Neural-network predictions for real and hypothetical materials (not simulated directly)

Am₆TcO₁₂ [R-3]
functional: ML-r2SCAN
predicted energy band gap: 0.0 eV

Cs₁₁HfSb₅ [Pm]
functional: ML-r2SCAN
predicted energy band gap: 0.9 eV

V4CNF2 [P-3m1]
functional: ML-r2SCAN
predicted energy band gap: 0.0 eV

C₁₂H₁₂Y₂O₂S₂ [P-1]
functional: ML-r2SCAN+rVV10
predicted energy band gap: 3.0 eV

Rb₃Ca₂NpS₆ [P1]
functional: ML-r2SCAN
predicted energy band gap: 0.8 eV

PdCr [Imma]
functional: ML-r2SCAN
predicted energy band gap: 0.0 eV

CeThS₄ [P6₃mc]
functional: ML-r2SCAN+rVV10
predicted energy band gap: 0.9 eV

MnZnGa₂ [P-6m2]
functional: ML-r2SCAN
predicted energy band gap: 0.0 eV